Machine-learning estimates, not calculations

* tetragonal BaTiO₃(110) deposited on TlBr(110): ML-r2SCAN+rVV10 W_sep 0.86 J m-2
* Pt₂Si(101) deposited on V₂MoO₈(010): ML-r2SCAN+rVV10 (remark: this method failed a lab check: work of separation) W_sep 1.31 J m-2
* Ti₂GaN(101̄1) deposited on Ni₃Se₂(101̄1): ML-r2SCAN+rVV10 W_sep 2.04 J m-2
* Mo₅Si₃(110) deposited on YbPd(111): ML-r2SCAN+rVV10 W_sep 3.42 J m-2